Approximate values from a learned model for real and hypothetical materials (not simulated directly)

[ML-r2SCAN] amorphous Y63In25W12 oxide (remark: a learned potential made the glass): dielectric constant κ (static) = 18.6
[ML-r2SCAN] non-crystalline Hf0.45Ti0.35Y0.2O1.9 (remark: a learned potential made the glass): dielectric constant κ (static) = 22.1
[ML-r2SCAN] amorphous Sn49Hf44Ga7 oxide (remark: a learned potential made the glass): dielectric constant κ (static) = 16.0
[ML-r2SCAN] non-crystalline silicon magnesium oxynitride (Mg/(Si+Mg) = 0.06, N/(N+O) = 0.22) (remark: a learned potential made the glass): dielectric constant κ (static) = 5.09
[ML-r2SCAN] non-crystalline aluminum calcium barium oxynitride (Ca/(Al+Ca+Ba) = 0.23, Ba/(Al+Ca+Ba) = 0.17, N/(N+O) = 0.5) (remark: a learned potential made the glass): dielectric constant κ (static) = 12.5
[ML-r2SCAN] amorphous Ti88W12 oxide (remark: a learned potential made the glass): dielectric constant κ (static) = 28.5
[ML-r2SCAN] non-crystalline In0.86Ti0.14O1.57 (remark: a learned potential made the glass): dielectric constant κ (static) = 17.9
[ML-r2SCAN] non-crystalline In0.7Mg0.11Ga0.1Zn0.09O1.4 (remark: a learned potential made the glass): dielectric constant κ (static) = 15.0